Surrogate-model predictions

{"compound": "film of platinum (001) on Mo-terminated cubic perovskite-type strontium molybdate(IV) (001)", "method": "ML-estimated r²SCAN+rVV10", "remark": "this method has passed no lab check, and failed one on pairs that react", "work of separation (WoS) [J/m2]": 2.56}
{"compound": "Pm-3m RbCaF3(110) on Pnnm RuSb2(110)", "method": "ML-estimated r²SCAN+rVV10", "work of interfacial separation [J/m2]": 0.44}
{"compound": "erbium (10-10) [P63/mmc] on a SrMg2Sb2 (10-11) [P-3m1] substrate", "method": "ML-estimated r²SCAN+rVV10", "remark": "this method failed a lab check: work of separation", "work of interfacial separation [J/m2]": 1.31}
{"compound": "yttrium diboride (11-20) [P6/mmm] on a copper gallium oxide (01-12) [R-3m] substrate", "method": "ML-estimated r²SCAN+rVV10", "remark": "this method failed a lab check: work of separation", "work of interfacial separation [J/m2]": 1.41}
{"compound": "V2B3 (010) [Cmcm] on a silver sulfate (001) [Fddd] substrate", "method": "ML-estimated r²SCAN+rVV10", "remark": "this method failed a lab check: work of separation", "work of interfacial separation [J/m2]": 2.6}
{"compound": "Pt3Te4 (0001) [R-3m] on a CaSnF6 (01-12) [R-3] substrate", "method": "ML-estimated r²SCAN+rVV10", "remark": "this method failed a lab check: work of separation", "work of interfacial separation [J/m2]": 0.16}
{"compound": "iron platinum (101) [P4/mmm] on a silver oxide (110) [Pn-3m] substrate", "method": "ML-estimated r²SCAN+rVV10", "remark": "this method failed a lab check: work of separation", "work of interfacial separation [J/m2]": 2.32}
{"compound": "I4/mmm In(110) on F-43m AlSb(110)", "method": "ML-estimated r²SCAN+rVV10", "remark": "this method failed a lab check: work of separation", "work of interfacial separation [J/m2]": 0.82}
{"compound": "Gd2BiO2 (001) [I4/mmm] on a molybdenum (110) [Im-3m] substrate", "method": "ML-estimated r²SCAN+rVV10", "work of interfacial separation [J/m2]": 2.95}
{"compound": "film of Pt3Sn (111) on MgB-terminated aluminium diboride-type magnesium diboride (10−14)", "method": "ML-estimated r²SCAN+rVV10", "remark": "this method has passed no lab check, and failed one on pairs that react", "work of separation (WoS) [J/m2]": 2.94}
{"compound": "erbium antimonide (100) [Fm-3m] on a Pd2B (010) [Pnnm] substrate", "method": "ML-estimated r²SCAN+rVV10", "work of interfacial separation [J/m2]": 1.89}
{"compound": "niobium nitride (100) [Fm-3m] on an erbium antimonide (100) [Fm-3m] substrate", "method": "ML-estimated r²SCAN+rVV10", "work of interfacial separation [J/m2]": 1.47}
{"compound": "P63/mmc Cr2AlC(0001) on P-6m2 GaSe(0001)", "method": "ML-estimated r²SCAN+rVV10", "remark": "this method failed a lab check: work of separation", "work of interfacial separation [J/m2]": 1.42}
{"compound": "TaRu (110) [P4/mmm] on an indium phosphide (110) [F-43m] substrate", "method": "ML-estimated r²SCAN+rVV10", "remark": "this method failed a lab check: work of separation", "work of interfacial separation [J/m2]": 2.75}
{"compound": "P63mc ZnO(0001)B on Pnma LaInO3(110)", "method": "ML-estimated r²SCAN+rVV10", "work of interfacial separation [J/m2]": 1.45}
{"compound": "molybdenum monocarbide (10-10) [P-6m2] on a V3Sb (111) [Pm-3n] substrate", "method": "ML-estimated r²SCAN+rVV10", "work of interfacial separation [J/m2]": 4.67}